Estimated by a model fitted to DFT

{"compound": "monoclinic HfO2", "space_group": "P21/c", "system": "Sc on Hf's site next to Si on Hf's site", "method": "ML-estimated DFT-HSE06", "remark": "shallow levels aren't counted", "transition level above valence band (+2/+1) [eV]": 0.26}
{"compound": "beta-SiC", "system": "pair made of an interstitial N atom and Sb substituting for Si", "method": "surrogate DFT-HSE06", "binding energy (positive if they attract) (Fermi level at mid-gap) [eV]": -0.18}